Machine-learning estimates, not calculations

3C-SiC, Mg_C-Cu_i complex | surrogate HSE06 (remark: shallow levels aren't counted) | 0/-1 charge-state transition energy above the VBM 1.32 eV
HfO2 (Pca21), lithium atom at an interstitial site beside scandium on the hafnium site | ML-predicted HSE06 | binding energy at E_F = mid-gap 0.46 eV